Machine-learning estimates for materials that may not exist

Formula & Method & Remark & Work of separation [J/m2] \\
\hline
film of TiAl3 (112) on Cu2O (111) & ML-r2SCAN+rVV10 & this method failed a lab check & 2.84 \\
film of Ta2Te3 (20-1) on Mo2N (101) & ML-r2SCAN+rVV10 & this method failed a lab check & 1.94 \\
film of PtCoO2 (0001) on Ir4Si5 (001) & ML-r2SCAN+rVV10 & this method failed a lab check & 5.74 \\
film of Nd (0001) on LaScO3 (001) & ML-r2SCAN+rVV10 & this method failed a lab check & 1.69 \\